Estimates, from a fitted model

# ML-estimated lattice constant a [Å]; ML-estimated melting point [K]; ML-estimated incompressibility [GPa]
CuRh$_2$O$_{3.6}$S$_{0.4}$ (space group Fd-3m) 8.29 1452 169
Pr3Ga10Fe29Si4 (space group P4/nmm) 8.30 1447 127
Ga$_2$SiSe (space group I-42d) 5.725 1038 67
L21 TiPd$_2$In 6.160 1666 142
SrPPt2.31Pd0.69 (space group P4/nmm) 5.464 1585 125
Cr$_{1.88}$Fe$_{0.12}$C$_3$N$_6$ (space group R-3c) 6.66 1194 86
RbNb$_4$O$_8$ (space group I4/m) 8.74 1991 152
Pd0.9Mg0.1TiO3 (space group R-3) 6.46 1594 187
Mo$_6$PdGe$_{14}$ (space group Pn-3) 7.78 1478 158
Ca$_2$Pb$_3$ (space group P4/mbm) 8.62 1033 36.4
Ti$_{4.976}$Si$_{2.936}$Al$_{0.0854}$Ru$_{0.0026}$ (space group P6$_3$/mcm) 7.73 2370 138
KPt$_2$F$_5$ (space group P4$_2$/nbc) 7.30 930 51
Ca$_2$NbFeO$_6$ (space group I4/m) 6.047 2084 168
Re0.94W0.06 (space group P63/mmc) 3.302 3305 369
Li$_9$O$_3$N (space group Pm-3m) 4.692 1270 66
Ta$_2$SiO$_7$ (space group P6$_3$) 8.77 1882 133
LiCrI$_3$ (space group P6$_3$/mmc) 7.37 811 18.0
Zn$_{0.549}$Fe$_{0.061}$Mn$_{0.45}$Cr$_{1.94}$O$_4$ (space group Fd-3m) 8.55 2156 197
SmTlLi (space group P-62m) 7.60 1163 48.8
TiV$_2$ (space group P6$_3$/mmc) 4.822 1723 137
Cu$_2$HgSn$_{0.17}$Si$_{0.83}$Se$_4$ (space group I-42m) 5.793 1090 67
ZrC0.9O0.1 (space group Fm-3m) 5.212 3497 221
CeMg$_2$Co$_9$ (space group P4/mbm) 6.247 1326 122
Sr5MgPd6As6 (space group P63/mmc) 4.295 1389 72